Estimates, from a fitted model

# ML-estimated Poisson's ratio σ; ML-estimated formation enthalpy [eV/atom]; ML-estimated average atomic volume [Å³ per atom]; ML-estimated total thermal conductivity [W/mK]
Fe3SnF11 is 0.27, -2.5, 13.01, 2.28
cubic Ni4Sb11.4Sn0.6 (Im-3, no. 204) is 0.28, -0.17, 22.6, 15.6
Ti4NbGe4N is 0.23, -0.9, 14.62, 13.0
GeAu3 is 0.42, 0.01, 17.03, 24.8
cubic CaFe3O4 (Pm-3n, no. 223) is 0.31, -1.9, 11.00, 4.84
CdCPt5H2 is 0.37, -0.06, 12.44, 27.4
In2Ir is 0.31, -0.27, 20.0, 26.4
H3Nb2In3N2 is 0.28, -0.33, 13.55, 11.4
Al0.904V0.3228Fe2.02Mo0.7532 is 0.28, -0.23, 12.56, 11.0